ML estimates for known or invented materials (not simulated directly):

With ML-r2SCAN, we obtain for tetragonal In₃Ir₄La₂Ge [P4̄m2, No. 115] a free-carrier plasma frequency of 3.5 eV.
With ML-r2SCAN, we obtain for La3Ag3Al [C2/m] a free-carrier plasma frequency of 2.3 eV.